Q: What does ML-r²SCAN+rVV10 give for the (100) face of MgKSeF [P4/nmm]?
A: The surface energy is 0.56 J/m².

Task: estimate the ML-r²SCAN+rVV10 result for the (100) surface of Sc2Mg3 [I4/mmm].
Answer: surface energy 1.24 J/m²

Task: estimate the ML-r²SCAN+rVV10 result for the (010) face of cesium titanium bismuth oxide (Cs2Ti12Bi3O18) [P2_12_12].
Answer: surface energy 0.26 J/m²

Q: What does ML-r²SCAN+rVV10 give for the (120) face of K4Cu2Te2S [P-1]?
A: The surface energy is 0.28 J/m².

Q: What does ML-r2SCAN give for the (20-1) face of molybdenum vanadium germanide (Mo2VGe2) [C2/m]?
A: The surface energy is 1.68 J/m².

Task: estimate the ML-r2SCAN result for the (151) face of intermetallic Hf5AuBi2 [Cmcm].
Answer: surface energy 1.20 J/m²

Task: estimate the ML-r²SCAN+rVV10 result for the (101) surface of ScNIn2 [P4/mmm].
Answer: surface energy 0.79 J/m²

Task: estimate the ML-r2SCAN result for the (20-21) face of HSQ [P321].
Answer: surface energy 0.33 J/m²

Q: What does ML-r2SCAN give for the (01-12) face of SrPZn [R-3]?
A: The surface energy is 0.72 J/m².

Task: estimate the ML-r2SCAN result for the (110) face of sodium zirconium vanadium oxide (NaZrVO5) [C2/c].
Answer: surface energy 0.76 J/m²

Task: estimate the ML-r2SCAN result for the (10-11) surface of Zr2Ge [P-62m].
Answer: surface energy 1.95 J/m²

Q: What does ML-r²SCAN+U give for the (100) face of lithium iron neptunium oxide (Li2Fe2NpO6) [C2/m]?
A: The surface energy is 0.57 J/m².

Q: What does ML-r2SCAN give for the (011) face of intermetallic CrFe5Rh6 [Immm]?
A: The surface energy is 2.40 J/m².

Task: estimate the ML-r²SCAN+rVV10 result for the (130) face of rubidium yttrium zinc telluride (RbYZnTe3) [Cmcm].
Answer: surface energy 0.38 J/m²

Task: estimate the ML-r2SCAN result for the (11-1) surface of Mg2Pd5Au2 [C2/m].
Answer: surface energy 1.39 J/m²

Q: What does ML-r2SCAN give for the (-111) face of Zn15BeSi16As24P8 [P1]?
A: The surface energy is 0.85 J/m².

Task: estimate the ML-r2SCAN result for the (110) surface of SrHfNiSb4 [F-43m].
Answer: surface energy 0.55 J/m²

Q: What does ML-r2SCAN give for the (111) surface of K2Ti6O13 [C2/m]?
A: The surface energy is 0.79 J/m².

Q: What does ML-r2SCAN give for the (113) face of NbSi15B16 [C2]?
A: The surface energy is 1.94 J/m².

Q: What does ML-r2SCAN give for the (001) face of barium protactinium chromium oxide (BaPa2Cr2O9) [I4/mmm]?
A: The surface energy is 1.23 J/m².

Q: What does ML-r2SCAN give for the (001) surface of CuBF4 [I4/mcm]?
A: The surface energy is 0.17 J/m².

Q: What does ML-r2SCAN give for the (100) surface of SrCr2Th2N6 [P4/nmm]?
A: The surface energy is 1.32 J/m².

Q: What does ML-r²SCAN+rVV10 give for the (110) face of CP2 [Cmce]?
A: The surface energy is 0.19 J/m².

Q: What does ML-r²SCAN+rVV10 give for the (111) surface of GdBi15I48 [Cm]?
A: The surface energy is 0.18 J/m².

Q: What does ML-PBEsol give for the (001) face of intermetallic Hf2FeZn [P4/mmm]?
A: The surface energy is 1.92 J/m².

Task: estimate the ML-r²SCAN+U result for the (11-1) face of MgNi(TeO3)2 [C2/c].
Answer: surface energy 0.51 J/m²

Task: estimate the ML-r²SCAN+rVV10 result for the (001) face of C14H18BrNO4S [P2_1].
Answer: surface energy 0.10 J/m²

Q: What does ML-r2SCAN give for the (110) face of Ho3Er3Ni3Sb8Au3 [I-43d]?
A: The surface energy is 1.01 J/m².

Q: What does ML-r2SCAN give for the (100) face of magnesium titanium nitride (MgTiN) [F-43m]?
A: The surface energy is 1.03 J/m².

Q: What does ML-r2SCAN give for the (010) surface of BaCaAl3 [Cmcm]?
A: The surface energy is 0.44 J/m².

Q: What does ML-r2SCAN give for the (0001) surface of Co12Ni [R-3]?
A: The surface energy is 2.27 J/m².

Task: estimate the ML-r2SCAN result for the (001) face of Cs4Cd3ZnIn2Al2Te12 [C2/c].
Answer: surface energy 0.20 J/m²